# Predictions of a model fitted to DFT (not simulated directly)

Formula  Space group  Functional  ΔE$_f$ [eV atom⁻¹]
Ba$_3$La$_2$Si$_3$O$_{12}$  Ia$\bar{3}$d  ML-DFT (r2SCAN)  -3.3